ML estimates

When Ca4Al2O6(O2) (P1, No. 1) is calculated with ML-r2SCAN, the estimated band gap is 3.2 eV.

When Bi2TeAs2O8 (C2/c, No. 15) is calculated with ML-GW (G₀W₀@r2SCAN), the estimated band gap is 4.6 eV.

When Ca3Zr7ZnSi3O24 (Cmmm, No. 65) is calculated with ML-evGW0, the estimated band gap is 6.0 eV.

We ran ML-r2SCAN+rVV10 with HSE06 band edges on a film of Au(111) on NaCl(110) and found that its n-type Schottky barrier is 3.6 eV.

When the (201) surface of ScTi3As4 (Cmmm) is calculated with ML-RPBE, the OH adsorption energy using the revised PBE functional of Hammer, Hansen and Nørskov is -0.6 eV.

When a bromine substitutional on sulfur (Br_{S}) in argyrodite Ag7PS6 (in the growth that favours it most) is calculated with ML-r2SCAN with HSE06 band edges (remark: further charges may be stable), the defect formation energy with E_F halfway between the VBM and CBM is 0.6 eV.

When Na2In2B2TeO10 (P21/c, No. 14) is calculated with ML-r2SCAN, the total (electronic + ionic) dielectric constant is 9.

We ran ML-r2SCAN on the Ga2AsP(110)–Nb5Si3 interface and found that its interfacial energy is 1.2 J/m².

We ran ML-r2SCAN on a (112)-oriented surface of ZrTiGe (P4/nmm, No. 129) and found that its workfunction is 3.9 eV.

We ran ML-r2SCAN on CaLa2YTe4 (P2/m, No. 10) and found that its Drude plasma energy ħΩ_p is 3.9 eV.

We ran ML-r2SCAN+rVV10 on Cs8Ga11Cl (R-3c) and found that its hole eff. mass is 2.7 m_e.

When YInO3 (P63cm) is calculated with ML-r2SCAN (remark: without LO-TO splitting), the top zone-centre optical mode is 641 cm⁻¹.